Surrogate-model predictions

formula  system  theory  remark  trap level Et − Ev (0/2-) [eV]
4H-SiC  Cl–F defect pair (Clᵢ–Fᵢ)  surrogate HSE06  shallow levels aren't counted  2.88